Estimates, from a fitted model

For each compound: ML-estimated lattice constant c [ångströms]; ML-estimated average volume per atom [Å³]; ML-estimated Young's modulus [GPa]; ML-estimated formation enthalpy [eV/atom]
SmFeGeO (P4/nmm) 8.65 15.9 129 -1.68
RbAgZnS2 (I4/mmm) 13.95 24 39.2 -0.90
Cu2Bi (P4/nmm) 6.33 17.2 87 0.06
Li2MnCuO4 (R-3m) 11.76 9.0 152 -1.83
Ge4S3Se (R3m) 18.27 21 49.1 -0.34
TbRuGe (P6_3mc) 5.25 18.7 152 -0.75
Sr2Mn3P2O2 (I4/mmm) 18.76 16.7 119 -1.68
Tl3CoBr5 (P41) 8.54 32 18.5 -0.83